Machine-learning estimates, not calculations

compound; functional; remark; W_sep [J/m2]
PdSi (011) covered by IrGe (101); ML-r2SCAN+rVV10; -; 2.7
RbHoS2 (10-14) covered by Hf (10-10); ML-r2SCAN+rVV10; this method failed a lab check: work of separation; 1.54
rhombohedral LaAlO3 (11-20) covered by TaIr3 (110); ML-r2SCAN+rVV10; this method failed a lab check: work of separation; 2.3
LiF (100) covered by ThCl4 (101); ML-r2SCAN+rVV10; -; 0.22
Pd3Sn (111) covered by ScPd3 (111); ML-r2SCAN+rVV10; -; 3.53
Rb2PtCl6 (100) covered by Pt (110); ML-r2SCAN+rVV10; this method failed a lab check: work of separation; 0.5
P4/mmm CoPt(101) on Pnma HfSi(110); ML-r2SCAN+rVV10; -; 3.47
trigonal SiO2 (01-11) covered by Ca (110); ML-r2SCAN+rVV10; this method failed a lab check: work of separation; 2.36
I4/mmm MoSi2(110) on Fm-3m K2O(111); ML-r2SCAN+rVV10; this method failed a lab check: work of separation; 0.69
Ta5B6 (010) covered by Nb6C5 (11-1); ML-r2SCAN+rVV10; -; 4.04
PrMg (110) covered by Mo3Si (110); ML-r2SCAN+rVV10; -; 3.15
Ge (110) covered by KMgH3 (110); ML-r2SCAN+rVV10; -; 1.35
Sc2Te3 (001) covered by Pd (110); ML-r2SCAN+rVV10; this method failed a lab check: work of separation; 2.07
anti-CdI2-type Ta2C (01−12)/Na (110) interface; ML-r2SCAN+rVV10; this method has passed no lab check, and failed one on pairs that react; 1.36
AuSn (0001) covered by VIr3 (110); ML-r2SCAN+rVV10; -; 3.53
MoN (10-11) covered by Bi4Se3 (0001); ML-r2SCAN+rVV10; -; 1.54
Ni(111) on Si-ended CoSi(111) (FeSi structure); ML-r2SCAN+rVV10; this method has passed no lab check, and failed one on pairs that react; 4.24
KDyS2 (10-14) covered by tetragonal PbTiO3 (100); ML-r2SCAN+rVV10; -; 1.59
hexagonal NbN (10-11) covered by PdTe (0001); ML-r2SCAN+rVV10; -; 2.92
Cu6Sn5 (110) covered by NbC (100); ML-r2SCAN+rVV10; -; 1.59
Nd (0001) covered by TiGe2 (010); ML-r2SCAN+rVV10; -; 2.41
ZnTe (110) covered by hexagonal NbN (10-10); ML-r2SCAN+rVV10; this method failed a lab check: work of separation; 0.47
hexagonal C (0001) covered by Ni3Si (111); ML-r2SCAN+rVV10; -; 0.4
Rb2Se (110) covered by Ca3WO6 (010); ML-r2SCAN+rVV10; -; 1.14